Machine-learning estimates, not calculations

Within ML-predicted HSE06, Zn on Ga's site next to interstitial O in beta-Ga2O3 is found to have a charge-neutral pair binding energy of 1.29 eV.
Within surrogate r²SCAN, migration of the vanadium interstitial in 4H-SiC in P6₃mc (q=0) is found to have a migration barrier of 2.78 eV.